Output of a DFT surrogate for known or invented materials:

Formula & Space group & Method & Result \\
\hline
Ba3Al2Si2 & Immm & ML-r²SCAN & transverse sound speed 2.47 km/s \\
AlN/AlAsP (P content 18.75%), coherently strained to (110)-oriented In0.25Ga0.75As & - & ML-HSE06 + spin-orbit coupling & estimated second layer's gap 2.12 eV \\